Rough figures, taken from calculations and perturbed at random

Calculations on a copper interstitial neighboring a substitutional gallium impurity at the aluminum site in alpha-aluminum(III) oxide with approximate HSE06 yield an Ec − ε(+2/+1) of 4.94 eV. Calculations on a vacant oxygen site neighboring a substitutional yttrium impurity at the zirconium site in baddeleyite (zirconium(IV) oxide) with approximate HSE06 yield an Ec − ε(0/-1) of 0.97 eV. With approximate HSE06, we obtain for interstitial oxygen neighboring a hydrogen interstitial in cubic yttrium sesquioxide an Ec − ε(+1/-1) of 3.03 eV.